Surrogate-model predictions

{"compound": "P42/mnm TaO2(110) on Fm-3m Pt(111)", "method": "estimated r²SCAN+rVV10", "work of separation [J/m²]": 2.2}
{"compound": "hexagonal Re(10-10) on top of hexagonal V2AlC(0001)", "method": "estimated r²SCAN+rVV10", "work of separation [J/m²]": 5.71}
{"compound": "stannite Cu2CdSnTe4(001) on top of cubic ScAuSn(100)", "method": "estimated r²SCAN+rVV10", "work of separation [J/m²]": 1.74}
{"compound": "D0a TaNi3(010) on top of tetragonal CdZnTe2(112) [zincblende (110)]", "method": "estimated r²SCAN+rVV10", "remark": "this method failed a lab check: work of separation", "work of separation [J/m²]": 2.3}
{"compound": "tetragonal SrGa4(103) on top of tetragonal VNi3(101)", "method": "estimated r²SCAN+rVV10", "work of separation [J/m²]": 3.32}
{"compound": "MoC(10−10) covered by Be(0001)", "method": "estimated r²SCAN+rVV10", "remark": "this method has passed no lab check, and failed one on pairs that react", "work of separation [J/m²]": 4.48}
{"compound": "cubic TmAu(100) on top of PbFCl-type NdSF(001)", "method": "estimated r²SCAN+rVV10", "remark": "this method failed a lab check: work of separation", "work of separation [J/m²]": 1.97}
{"compound": "cubic CdTe(110) on top of tetragonal AgInS2(110)", "method": "estimated r²SCAN+rVV10", "work of separation [J/m²]": 0.43}
{"compound": "B2 PrMg(100) on top of hexagonal LaSeF(10-10)", "method": "estimated r²SCAN+rVV10", "remark": "this method failed a lab check: work of separation", "work of separation [J/m²]": 1.34}
{"compound": "hexagonal Nb3Te4(10-10) on top of cubic LaMg(100)", "method": "estimated r²SCAN+rVV10", "work of separation [J/m²]": 1.55}
{"compound": "tetragonal V3B2(100) on top of hexagonal YB2(11-20)", "method": "estimated r²SCAN+rVV10", "work of separation [J/m²]": 5.27}
{"compound": "tetragonal Y2BiO2(103) on top of orthorhombic YGe3(010)", "method": "estimated r²SCAN+rVV10", "work of separation [J/m²]": 1.55}